Surrogate-model predictions for real and hypothetical materials (not first-principles results):

[ML-r2SCAN meta-GGA] NaCu5Ge3 (001) (Cmcm, orthorhombic): adsorption energy E_ads of H at the r2SCAN level = -0.2 eV
[an ML model of a learned potential] Si-Ge glass (17 at.% Ge, balance Si): specific mass = 4.0 g/cm³
[ML-r2SCAN+rVV10] amorphous B41W31Te28 oxide (remark: a learned potential made the glass): E = 41 GPa
[ML-r2SCAN meta-GGA] HfAl3Si (P4_2/nmc, tetragonal): unscreened plasma frequency = 5.2 eV
[ML-r2SCAN+rVV10 with HSE06 band edges] trigonal PtS2(0001)/tetragonal AlInAs2(112) [zincblende (110)] heterointerface: band offset VBM(PtS2) − VBM(AlInAs2) = -0.3 eV
[ML-r2SCAN+U on a learned potential's paths] Ca2SiO4 (C2S) (I4_1/acd, tetragonal), interstitial Ca diffusion, ion charge: 2, path: the easiest: activation barrier for hopping = 0.6 eV
[ML-r2SCAN with HSE06 band edges] FeAl3N4 (Pm), N on Al's site (remark: further charges may be stable): (+1/0) CTL above the VBM = 1.8 eV
[ML-r2SCAN meta-GGA] Zr6NiIn2 (Immm, orthorhombic): G-modulus = 43 GPa
[ML-r2SCAN+rVV10] S-Te-As glass (10 at.% Te and 3 at.% As, balance S) (remark: a learned potential made the glass): E = 11 GPa
[ML-HSE06 + spin-orbit coupling] Al0.25Ga0.75As0.125P0.875/AlP (substrate: AlP(001)) (remark: this method failed a lab check): band offset VBM(Al0.25Ga0.75As0.125P0.875) − VBM(AlP) = 0.6 eV
[ML-r2SCAN+rVV10] Ca6As2PCl3 (C2/m): predicted E_g = 1.7 eV
[ML-r2SCAN with HSE06 band edges] TiAl contact on Si(100) (remark: this method failed a lab check): n-type barrier height = 0.3 eV
[ML-r2SCAN meta-GGA] huntite-type SmGa3(BO3)4: CBM effective mass = 0.8 mₑ
[ML-r2SCAN with HSE06's shift] Si25.6Ca18.6O27.9N27.9 glass (remark: a learned potential made the glass; this method failed a lab check): predicted optical band gap (Tauc) = 4.8 eV
[ML-r2SCAN meta-GGA] GdAlH6 (R-3m, rhombohedral): formation enthalpy = -0.4 eV atom⁻¹
[ML-r2SCAN with hybrid band edges] a-Ca0.7Al0.3O0.99N0.11/SiGe (remark: a learned potential made the glass; this method failed a lab check): CBO (Ca0.7Al0.3O0.99N0.11 minus SiGe) = 1.6 eV